Surrogate-model predictions

When NbC(110) (rock salt structure) covered by In(101) is calculated with ML-predicted r²SCAN+rVV10 (remark: this method has passed no lab check, and failed one on pairs that react), the work of separation (WoS) is 2.32 J/m².
We ran ML-predicted r²SCAN+rVV10 on P4/mmm CuAu(001) on P63mc AlN(10-10) (remark: this method failed a lab check: work of separation) and found that its work of interfacial separation is 2.3 J/m².
When a cubic TbAs(100)/hexagonal Zr(10-11) stack is calculated with ML-predicted r²SCAN+rVV10, the work of interfacial separation is 2.56 J/m².
When an orthorhombic Cr3C2(001)/tetragonal NbPd3(101) stack is calculated with ML-predicted r²SCAN+rVV10, the work of interfacial separation is 4.73 J/m².